YMg$_3$InAu$_3$ (space group #25)
functional: ML-r²SCAN
mean linear thermal expansion at 300 K: 15.8 ppm/K